Calculated results with some random noise added

formula  symmetry  system  theory  remark  result
diamond cubic Si  -  C at an interstitial site paired with a Sb substitutional  approximate HSE06 hybrid DFT  -  pairing energy (energy cost of separating the pair) for (Sb_Si–Cᵢ)′ from Sb_Si• + Cᵢ′ + e⁻ 0.94 eV
sapphire (Al₂O₃)  -  Hf atom occupying an Al lattice site paired with a C atom occupying an Al lattice site  approximate HSE06 hybrid DFT  C_Al–Hf_Al(-2) has rearranged away from the named sites; the host may rearrange around C_Al(-3)  pairing energy (energy cost of separating the pair) for (C_Al–Hf_Al)′′ from C_Al′′′ + Hf_Al• 2.38 eV
HfO2  Pca21  La on Hf's site next to Sc on Hf's site  approximate HSE06 hybrid DFT  -  pairing energy (energy cost of separating the pair) for (La_Hf–Sc_Hf)′′ from La_Hf′ + Sc_Hf′ -0.19 eV
4H-SiC  P63mc  Ti on Si's site next to a vacancy of C  approximate HSE06 hybrid DFT  -  pairing energy (energy cost of separating the pair) for (Ti_Si–V_C)× from Ti_Si× + V_C× 2 eV
α-quartz SiO2  P3221  Mg on Si's site next to interstitial Li  approximate HSE06 hybrid DFT  the host may rearrange around Mg_Si–Li_i(+2); the host may rearrange around Mg_Si(+1); a lower state of Mg_Si(+1) may be missing  pairing energy (energy cost of separating the pair) for Fermi energy at the valence band edge 0.31 eV
hafnium zirconium oxide HfZrO₄  Pc, No. 7  W atom occupying a Hf lattice site paired with a Sr atom occupying a Hf lattice site, an ordered alloy  approximate HSE06 hybrid DFT  -  pairing energy (energy cost of separating the pair) for (Sr_Hf–W_Hf)′′′ from Sr_Hf′′ + W_Hf′ 0.15 eV
zinc-blende GaAs  -  Sn atom occupying a Ga lattice site paired with a N atom occupying an As lattice site  approximate HSE06 hybrid DFT  -  pairing energy (energy cost of separating the pair) for (N_As–Sn_Ga)• from N_As× + Sn_Ga• 0.23 eV
B3 AlAs  -  C atom occupying an As lattice site paired with a Be atom occupying an Al lattice site  approximate HSE06 hybrid DFT  Be_Al–C_As(0) may not be converged  pairing energy (energy cost of separating the pair) for (Be_Al–C_As)× from Be_Al′ + C_As′ + 2 h⁺ 0.17 eV
cubic Sc2O3  Ia-3  Al on Sc's site next to interstitial H  approximate HSE06 hybrid DFT  -  pairing energy (energy cost of separating the pair) for (Al_Sc–Hᵢ)• from Al_Sc× + Hᵢ• 0.34 eV
hexagonal GaN  -  H at an interstitial site paired with an Al atom occupying a Ga lattice site  approximate HSE06 hybrid DFT  -  pairing energy (energy cost of separating the pair) for neutral pair from neutral constituents -0.31 eV
cubic CdTe  -  Cd vacancy paired with a Cl atom occupying a Te lattice site  approximate HSE06 hybrid DFT  -  pairing energy (energy cost of separating the pair) for Fermi energy at mid-gap 1.01 eV
β-Si3N4  P63/m  C on Si's site next to C on Si's site  approximate HSE06 hybrid DFT  C_Si–C_Si(-4) may not be converged  pairing energy (energy cost of separating the pair) for (C_Si–C_Si)′′′′ from C_Si′′ + C_Si′′ 1.47 eV
alpha-SnO  -  Y atom occupying a Sn lattice site paired with a F atom occupying an O lattice site  approximate HSE06 hybrid DFT  F_O–Y_Sn(0) has rearranged away from the named sites  pairing energy (energy cost of separating the pair) for (F_O–Y_Sn)× from F_O• + Y_Sn• + 2 e⁻ 0.54 eV
wurtzite AlN  P63mc  Be on Al's site next to a vacancy of Al  approximate HSE06 hybrid DFT  Be_Al–v_Al(+2) can rearrange into a lower defect; the host may rearrange around Be_Al–v_Al(+2); Be_Al–v_Al can rearrange into a lower defect; v_Al can rearrange into a lower defect  pairing energy (energy cost of separating the pair) for Fermi energy at the valence band edge 1.88 eV
h-BN  P6₃/mmc, No. 194  C atom occupying a N lattice site paired with a B antisite on the N site  approximate HSE06 hybrid DFT  -  pairing energy (energy cost of separating the pair) for (B_N–C_N)′ from B_N× + C_N′ 0.07 eV
Si₂N₂O  Cmc2₁, No. 36  N antisite on the O site paired with a B atom occupying a Si lattice site  approximate HSE06 hybrid DFT  -  pairing energy (energy cost of separating the pair) for neutral pair from neutral constituents 0.84 eV